# Approximate values from a learned model for materials that may not exist (not simulated directly)

We ran ML-DFT (r2SCAN) on La2Ir2Al [Cmce] (remark: without LO-TO splitting) and found that its ω<sub>max</sub>(Γ) is 303 cm^-1.
We ran ML-DFT (r2SCAN) on Ba<sub>2</sub>MnTiO<sub>6</sub> [R-3m, no. 166] (remark: without LO-TO splitting) and found that its ω<sub>max</sub>(Γ) is 746 cm^-1.
We ran ML-r2SCAN+rVV10 on InAgGeSe<sub>2</sub>S<sub>2</sub> [I-4, no. 82] (remark: without LO-TO splitting) and found that its ω<sub>max</sub>(Γ) is 360 cm^-1.
When ZnCdTeO<sub>6</sub> [P-31c, no. 163] is calculated with ML-r2SCAN+U (remark: without LO-TO splitting), the ω<sub>max</sub>(Γ) is 732 cm^-1.
We ran ML-DFT (r2SCAN) on CaSn [Cmcm, no. 63] (remark: without LO-TO splitting) and found that its ω<sub>max</sub>(Γ) is 190 cm^-1.
We ran ML-DFT (r2SCAN) on La<sub>4</sub>In<sub>6</sub>Ge<sub>2</sub>Sb<sub>3</sub>N<sub>3</sub>O<sub>2</sub> [R3m, no. 160] (remark: without LO-TO splitting) and found that its ω<sub>max</sub>(Γ) is 558 cm^-1.
We ran ML-DFT (r2SCAN) on LiPr<sub>2</sub>SbO<sub>6</sub> [P2<sub>1</sub>/c, no. 14] (remark: without LO-TO splitting) and found that its ω<sub>max</sub>(Γ) is 664 cm^-1.
When NbS3 [P-1] is calculated with ML-HSEsol (remark: without LO-TO splitting), the ω<sub>max</sub>(Γ) is 559 cm^-1.
We ran ML-DFT (r2SCAN) on Sr(OCN)<sub>2</sub> [C2/c, no. 15] (remark: without LO-TO splitting) and found that its ω<sub>max</sub>(Γ) is 1740 cm^-1.
We ran ML-r2SCAN+U on MgNiZrO<sub>4</sub> [P1, no. 1] (remark: without LO-TO splitting) and found that its ω<sub>max</sub>(Γ) is 683 cm^-1.
When SrZrCdGa<sub>5</sub>O<sub>12</sub> [Imm2, no. 44] is calculated with ML-DFT (r2SCAN) (remark: without LO-TO splitting), the ω<sub>max</sub>(Γ) is 802 cm^-1.
When Zr2Ni2AlBi [I-42d] is calculated with ML-DFT (r2SCAN) (remark: without LO-TO splitting), the ω<sub>max</sub>(Γ) is 317 cm^-1.
We ran ML-r2SCAN+rVV10 on Ca2CdO3 [C2/m] (remark: without LO-TO splitting) and found that its ω<sub>max</sub>(Γ) is 482 cm^-1.
When V<sub>3</sub>O<sub>4</sub> [C2/c, no. 15] is calculated with ML-PBEsol+U (remark: without LO-TO splitting), the ω<sub>max</sub>(Γ) is 604 cm^-1.
When Y<sub>2</sub>ScCu<sub>4</sub>Ge<sub>2</sub>Si<sub>2</sub> [Immm, no. 71] is calculated with ML-DFT (r2SCAN) (remark: without LO-TO splitting), the ω<sub>max</sub>(Γ) is 359 cm^-1.
When ordered Ba<sub>0.5</sub>Sr<sub>0.5</sub>PuSe<sub>0.5</sub>S<sub>2.5</sub> [P2<sub>1</sub>/m, no. 11] is calculated with ML-r2SCANh (remark: without LO-TO splitting), the ω<sub>max</sub>(Γ) is 317 cm^-1.
When MgAl<sub>3</sub>GeN<sub>5</sub> [P2<sub>1</sub>, no. 4] is calculated with ML-DFT (r2SCAN) (remark: without LO-TO splitting), the ω<sub>max</sub>(Γ) is 802 cm^-1.
When BaZr<sub>4</sub>CdO<sub>10</sub> [P-1, no. 2] is calculated with ML-DFT (r2SCAN) (remark: without LO-TO splitting), the ω<sub>max</sub>(Γ) is 750 cm^-1.
When CaMg<sub>3</sub>TiN<sub>4</sub> [Cm, no. 8] is calculated with ML-DFT (r2SCAN) (remark: without LO-TO splitting), the ω<sub>max</sub>(Γ) is 768 cm^-1.
When YSb<sub>5</sub>Sc<sub>12</sub> [C2/c, no. 15] is calculated with ML-DFT (r2SCAN) (remark: without LO-TO splitting), the ω<sub>max</sub>(Γ) is 254 cm^-1.
When SrBi(MnO<sub>3</sub>)<sub>2</sub>Br [Cmc2<sub>1</sub>, no. 36] is calculated with ML-DFT (r2SCAN) (remark: without LO-TO splitting), the ω<sub>max</sub>(Γ) is 757 cm^-1.
When Fe<sub>2</sub>GeS<sub>4</sub> [I-4, no. 82] is calculated with ML-r2SCAN+rVV10 (remark: without LO-TO splitting), the ω<sub>max</sub>(Γ) is 374 cm^-1.
When CaNiAs<sub>2</sub>O<sub>7</sub> [P-1, no. 2] is calculated with ML-r2SCAN+U (remark: without LO-TO splitting), the ω<sub>max</sub>(Γ) is 929 cm^-1.
When Ca5Al2As6 [Pbam] is calculated with ML-DFT (r2SCAN) (remark: without LO-TO splitting), the ω<sub>max</sub>(Γ) is 362 cm^-1.